Estimates, from a fitted model

Columns: ML-estimated Poisson's ratio σ; ML-estimated incompressibility [GPa]
Cd0.96Mg0.04Se 0.37 52
Co1.35Pd3.65Zn8 0.33 130
ZnCsBr3 0.29 12
Ge3P5 0.22 47
AgCoFe 0.34 130
Al6Zr15Hf6N13 0.24 180
Fe2AlTaO7 0.31 200
La0.45Sr0.55B6 0.15 170